Properties predicted by machine learning for known or invented materials:

We ran an ML model of a dielectric-dependent hybrid with spin–orbit coupling on β-Al1.5In0.25Ga0.25O3/β-Al0.25In0.25Ga1.5O3 on β-Ga2O3(010) (remark: this method failed a lab check) and found that its electron barrier from the first layer into the second is -1.0 eV. When the interface of NaTaO$_3$ with Ba$_{0.5}$Pb$_{0.5}$TiO$_3$ on a (001) GdScO$_3$ substrate is calculated with an ML model of a dielectric-dependent hybrid with spin–orbit coupling (remark: this method failed a lab check), the electron barrier from the first layer into the second is -0.6 eV. We ran an ML model of a dielectric-dependent hybrid with spin–orbit coupling on the interface of β-AlIn$_{0.25}$Ga$_{0.75}$O$_3$ with β-Al$_{1.5}$Ga$_{0.5}$O$_3$ on a (010) β-Al$_{0.75}$Ga$_{1.25}$O$_3$ substrate (remark: this method failed a lab check) and found that its electron barrier from the first layer into the second is 0.9 eV. When β-In0.25Ga1.75O3/β-Al1.25In0.25Ga0.5O3 on β-Al0.25Ga1.75O3(010) is calculated with an ML model of a dielectric-dependent hybrid with spin–orbit coupling (remark: this method failed a lab check), the electron barrier from the first layer into the second is 1.0 eV.